Task: estimate the ML-HSE06 result for the (010) face of Ca2 N3 Ta1 (C2/c, monoclinic) (from the bulk band edges).
Answer: ionization energy 3.1 eV

Task: estimate the ML-HSE06 result for the (110) surface of Al6CdSi3Hg2N12 (Cmc21) (from the bulk band edges).
Answer: ionization energy 6.1 eV

Q: What does ML-HSE06 give for the (221) face of Ga1 N5 Th3 (P4/ncc, tetragonal) (from the bulk band edges)?
A: The ionization energy is 4.1 eV.

Q: What does ML-HSE06 give for the (010) face of Cd1 Ga1 Ge1 In1 N4 (Pc, monoclinic) (from the bulk band edges)?
A: The ionization energy is 6.0 eV.